{"compound": "P4/mmm TiAl(001) on a Pm-3m KMgF3(100) substrate", "method": "ML-r2SCAN+rVV10", "remark": "this method failed a lab check", "work of separation [J/m^2]": 0.90}
{"compound": "(SbH3F)2(F2)", "space_group": "C2/m, No. 12", "method": "ML-rev-vdW-DF2", "predicted energy gap [eV]": 3.77}